Machine-learning estimates (not first-principles results)

ML-r²SCAN gives As5Ga2In4Sb (Pmm2) a ħω of the lowest plasmon of 14 eV.